# Approximate values from a learned model (not calculations)

## Sr3Zn8P2Se6O10 in C2/c, (110) surface
ML-r²SCAN results
ionisation energy: 5.43 eV

## SrMgS2 in Pnma
ML-HSE06 results
predicted Eg: 3.55 eV

## CaZnS2 in F-43m
ML-r²SCAN results
high-frequency dielectric constant ε∞ (r2SCAN): 4.73

## CdSbSe2Cl in P-1
ML-r²SCAN results
high-frequency dielectric constant: 7.41

## Li3Ge2Be13 in P-6m2, (11-20) slab
ML-PBEsol results
work function Φ: 3.96 eV

## Al0.0625Ga0.9375Sb/Al0.3125Ga0.6875Sb heterostructure, strained to InAs (001)
ML-HSE06 with spin–orbit coupling results
remark: this method failed a lab check
valence band offset Ev(Al0.0625Ga0.9375Sb) − Ev(Al0.3125Ga0.6875Sb): 0.11 eV

## PbF2 in Pa-3, (211) slab
ML-r²SCAN+rVV10 results
surface formation energy: 0.44 J/m^2

## HfTiPt4O12 in Cmmm
ML-HSE06 results
high-frequency dielectric constant: 6.68

## CaTiO3(010) grown on BiGaO3(001)
ML-r²SCAN+rVV10 results
remark: this method failed a lab check
interfacial work of separation: 1.52 J/m^2

## SrY5Te6 in C2/m, (101) slab
ML-r²SCAN+rVV10 results
work function Φ: 2.87 eV

## (HfO2)0.693(Al2O3)0.131(Sc2O3)0.098(Ta2O5)0.078 glass
ML-r²SCAN+rVV10 results
remark: a learned potential made the glass
formation energy relative to the pure elements: -3.56 eV/atom

## Ni7Ga6Ge2 in Fd-3m, (110) slab
ML-RPBE results
RPBE adsorption energy of S: -1.07 eV

## MnFeSiO5 in Pnnm
ML-HSE06 results
predicted Eg: 3.12 eV

## Cu2HgTa2 in I4/mmm
ML-r²SCAN+rVV10, from the Fermi surface results
direction-averaged plasma frequency: 5.24 eV

## CsAlO2 in C2/c
ML-r²SCAN+rVV10 results
shear modulus: 23.2 GPa

## I41/a HfGeO4(001) on Pna21 CdP2(010)
ML-r²SCAN+rVV10 with HSE06 band edges results
valence band offset Ev(HfGeO4) − Ev(CdP2): -3.89 eV

## Tl(10-10)/ML ZrS2 junction
ML-r²SCAN+rVV10 results
rigid work of separation: 0.56 J/m^2

## AlGa3N4 in Cm, neutral vacancy on the N sublattice (V_{N}), N-rich
ML-r²SCAN results
ΔEf: 4.25 eV

## monolayer GeSe on Au(111)
ML-r²SCAN+rVV10 with HSE06 band edges results
remark: this method failed a lab check
electron barrier height: 1.18 eV

## KMn2AlTe4 in I-42m
ML-r²SCAN results
high-frequency dielectric constant: 6.05

## Mg2InVO6 in P2_1/c
ML-r²SCAN results
static dielectric constant ε0: 53.8

## (SrO)0.693(Ga2O3)0.261(Y2O3)0.046 glass
ML-r²SCAN with HSE06's shift results
remark: a learned potential made the glass; this method failed a lab check
predicted band gap energy by the Tauc method: 4.09 eV

## PdHfCo4 in F-43m, (100) slab
ML-r²SCAN results
work function Φ: 4.43 eV

## RbAsH3NO3 in P-1
ML-r²SCAN results
remark: without LO-TO splitting
highest Γ-point phonon frequency: 3345 cm⁻¹